crystal  functional  remark  predicted E_Tauc [eV]
Ti0.41Si0.41Al0.18O1.91 glass  ML-r2SCAN with HSE06's shift  a learned potential made the glass; this method failed a lab check  4.45